A fitted model's guesses for materials that may not exist (not simulated directly).

When the Cu(Ba) alloy at 750 K is calculated with ML-r2SCAN meta-GGA, the Gibbs energy of GB segregation is -2.3 eV.

When AlYSi₄ (space group Amm2, #38) is calculated with ML-r2SCAN meta-GGA, the bulk elastic modulus is 88 GPa.

When the (01-12) surface of Zn2OsCu3 (space group R-3m) is calculated with ML-r2SCAN meta-GGA, the electron work function is 4.5 eV.

When a dilute Fe solute in Sn (space group I41/amd) is calculated with ML-r2SCAN meta-GGA, the enthalpy of solution from the pure element is 1.4 eV.

When Pnma Ca2SiO4(100) on R-3m BaTiF6(01-12) is calculated with ML-r2SCAN+rVV10 (remark: this method failed a lab check), the work of separation W_sep is 0.9 J m⁻².

We ran ML-HSE06 hybrid DFT on the (010) surface of Sr₄La₂Fe₂Ga₂O₁₃ (space group Cmmm, #65) (from the bulk band edges) and found that its IP is 5.2 eV.

When R-3m RbTmS2(0001) on P4mm PbTiO3(100) is calculated with ML-r2SCAN+rVV10 with HSE06 band edges (remark: 4f levels left out), the valence band discontinuity ΔEv (positive if higher in RbTmS₂) is 2.3 eV.

We ran ML-r2SCAN meta-GGA on the (105) surface of CaPd2Ge2 (space group I4/mmm) and found that its surface energy is 1.0 J m⁻².